Estimated by a model fitted to DFT

According to estimated HSE, the C self-interstitial complexed with a Sc atom occupying a C lattice site (C_i–Sc_C) in 4H-silicon carbide (P6_3mc, hexagonal) has a binding energy (positive if they attract) (Sc_C(0) + C_i(+1) → Sc_C–C_i(+1)) of 2.46 eV. According to ML-predicted HSE, a vanadium interstitial complexed with a Sc atom occupying a Hf lattice site in baddeleyite-type hafnium oxide has a binding energy (positive if they attract) (Sc_Hf(-1) + vanadium_i(-1) → Sc_Hf–vanadium_i(-2)) of 0.04 eV. At the surrogate HSE level, a Li atom occupying an Al lattice site complexed with a C atom occupying an Al lattice site (Li_Al–C_Al) in AlN (aluminum nitride) (remark: shallow levels aren't counted) shows a transition level below conduction band (+2/+1) of 5.33 eV. According to ML-predicted HSE, a W atom occupying a Zr lattice site complexed with a Ti atom occupying a Zr lattice site (W_Zr–Ti_Zr) in monoclinic zirconia has a binding energy (positive if they attract) (Ti_Zr(-1) + W_Zr(0) → Ti_Zr–W_Zr(-1)) of 0.07 eV. According to ML-HSE, a Zn atom occupying a Sn lattice site complexed with a C atom occupying a Sn lattice site (Zn_Sn–C_Sn) in romarchite (tin monoxide) has a binding energy (positive if they attract) (C_Sn(0) + Zn_Sn(0) → C_Sn–Zn_Sn(0)) of 0.74 eV. According to ML-HSE, a Ni interstitial complexed with a Cr interstitial (Ni_i–Cr_i) in Si (silicon) (remark: shallow levels aren't counted) has a transition level above valence band (+1/0) of 1.06 eV. According to ML-predicted HSE, a Cr interstitial complexed with a N atom occupying an O lattice site (Cr_i–N_O) in β-gallium oxide (C2/m, monoclinic) has a binding energy (positive if they attract) (N_O(0) + Cr_i(+2) → N_O–Cr_i(+2)) of 0.98 eV. At the ML-HSE level, a Cu interstitial complexed with a P atom occupying an O lattice site (Cu_i–P_O) in θ-alumina shows a binding energy (positive if they attract) (P_O(-1) + Cu_i(-1) → P_O–Cu_i(-2)) of 0.6 eV. At the ML-estimated HSE level, a P atom occupying a Hf lattice site complexed with a Ca atom occupying a Hf lattice site (P_Hf–Ca_Hf) in HfZrO4 (HZO) (Pc, monoclinic) (alloy in an ordered configuration) (remark: shallow levels aren't counted) shows a transition level above valence band (-1/-3) of 4.59 eV. According to ML-estimated HSE, a C interstitial complexed with a Se atom occupying a Si lattice site (C_i–Se_Si) in zinc-blende GeSi (alloy in an ordered configuration) has a binding energy (positive if they attract) (between neutral defects) of 1.6 eV. According to ML-estimated HSE, interstitial Cl next to interstitial K in rutile GeO2 (P42/mnm) has a binding energy (positive if they attract) (Cl_i(-1) + K_i(+1) → Cl_i–K_i(0)) of 0.88 eV. According to ML-estimated r²SCAN, La interstitial migration in CdTe (cadmium telluride) (charge state +3) has a migration barrier of 1.12 eV.